Machine-learning estimates, not calculations

## ZrB2(10-11)/BaSiF6(11-20) interface
estimated r2SCAN+rVV10 results
remark: this method failed a lab check: work of separation
work of separation: 0.58 J/m2

## Pm-3m PdCu3(100) on P63/mmc Ru(10-11)
estimated r2SCAN+rVV10 results
work of separation: 4.39 J/m2

## Pd2Si(0001)/LaBi(100) interface
estimated r2SCAN+rVV10 results
work of separation: 1.73 J/m2

## SiS2(010)/SrSnO3(010) interface
estimated r2SCAN+rVV10 results
work of separation: 0.34 J/m2